| compound | symmetry | system | functional | specific surface energy [J/m2] |
|---|---|---|---|---|
| Sc2Al4O9 | C2/m | (131) surface | ML-DFT-r2SCAN | 1.3 |
| Bi2O3 | P1 | (1-20) surface | ML-DFT-r2SCAN | 0.3 |
| (11-1)-oriented Y2In2BiSb3 surface | Pm, #6 | - | ML-r2SCAN+rVV10 | 0.7 |
| thallium antimony sulfide (TlSbS2) | R-3m, #166 | (0001) slab | ML-r2SCAN+rVV10 | 0.3 |